{"formula": "rhombohedral Li2SrMg2Si2", "sg": "R-3m", "xc": "ML-HSE", "estimated band gap [eV]": 0.18}
{"formula": "rhombohedral Zr3NbV8", "sg": "R3m", "xc": "ML-r²SCAN", "plasma frequency [eV]": 2.60}
{"formula": "monoclinic Zr4C3", "sg": "C2/m", "xc": "ML-r²SCAN", "mean linear thermal expansion at 300 K [ppm/K]": 5.5}
{"formula": "S-doped Ti at 550 K", "xc": "ML-r²SCAN", "free energy of segregation to grain boundaries [eV]": -0.50}
{"formula": "amorphous Ge46Te34Se20", "xc": "ML-r²SCAN", "remark": "a learned potential made the glass", "static dielectric constant": 26.4}
{"formula": "interface of BaTi0.75Ge0.25O3 with KNbO3, strained to KSbO3 (001)", "xc": "an ML model of a dielectric-dependent hybrid + SOC", "remark": "this method failed a lab check", "electron barrier from the first layer into the second [eV]": -0.53}
{"formula": "monoclinic BaB3C2N", "sg": "C2/c", "xc": "ML-HSE", "estimated band gap [eV]": 0.54}
{"formula": "La (0001) (P6_3/mmc)/CeO2 (111) (Fm-3m) interface", "xc": "ML-r²SCAN+rVV10 with HSE06 band edges", "remark": "this method failed a lab check", "electron barrier [eV]": 0.70}
{"formula": "triclinic Ba3Hg3Po2Mo8Se17", "sg": "P-1", "xc": "ML-r²SCAN and r²SCAN+rVV10", "static dielectric constant": 17.5}
{"formula": "C9H9ClMgN5", "sg": "P-1", "xc": "ML-r²SCAN+rVV10", "mean electron effective mass [m_e]": 7.7}
{"formula": "cubic SrLaScSnO6", "sg": "F-43m", "case": "(110) face", "xc": "ML-r²SCAN", "surface energy [J/m2]": 1.41}
{"formula": "monoclinic Er3Pd4Ga7", "sg": "C2/m", "xc": "ML-GGA-PBEsol", "bulk modulus [GPa]": 116}
{"formula": "WC (10-10) (P-6m2) on top of IrO2 (110) (P4_2/mnm)", "xc": "ML-r²SCAN+rVV10", "remark": "this method failed a lab check", "work of separation [J/m²]": 2.52}
{"formula": "monoclinic KPb2IO6", "sg": "P2_1/c", "case": "(10-1) face, from the bulk band edges", "xc": "ML-HSE", "ionization energy [eV]": 6.03}
{"formula": "orthorhombic WO3", "sg": "Pna2_1", "case": "W(i), Δμ at the growth limit of lowest defect ΔHf", "xc": "ML-r²SCAN with HSE06 band edges", "remark": "further charges may be stable", "formation energy with Fermi level in mid gap [eV]": -2.72}
{"formula": "orthorhombic Rb2Ce2S5", "sg": "Cmce", "xc": "ML-r²SCAN+rVV10", "hole mass [m_e]": 1.61}
{"formula": "Hf (0001)/monolayer SnO contact", "xc": "ML-r²SCAN+rVV10", "unrelaxed work of separation [J/m²]": 1.58}
{"formula": "a-Be2Y2O5 gate dielectric on monolayer MoS2", "xc": "ML-r²SCAN with hybrid band edges", "remark": "a learned potential made the glass; this method failed a lab check", "electron barrier [eV]": 3.67}
{"formula": "a-Sc0.7Mg0.3O0.82N0.35 gate dielectric on 4H-SiC", "xc": "ML-r²SCAN with hybrid band edges", "remark": "a learned potential made the glass; this method failed a lab check", "electron barrier [eV]": 0.08}
{"formula": "amorphous S43As5Al10Se42", "xc": "ML-r²SCAN+D3", "remark": "a learned potential made the glass", "formation energy [eV/atom]": -0.14}
{"formula": "RhGe on c-BN(001)", "xc": "ML-r²SCAN", "interface energy [J/m²]": 4.67}
{"formula": "amorphous Al-As-Se (34 at.% As and 29 at.% Se, balance Al)", "xc": "ML-r²SCAN+rVV10", "remark": "a learned potential made the glass", "Young's modulus [GPa]": 46.8}
{"formula": "hexagonal Ca2In4Ag8Pt", "sg": "P-62m", "xc": "ML-r²SCAN", "plasma frequency [eV]": 5.00}
{"formula": "LaCu4P3", "sg": "P4/nmm", "case": "neutral Cu vacancy, Cu-rich", "xc": "ML-r²SCAN", "formation energy [eV]": 0.07}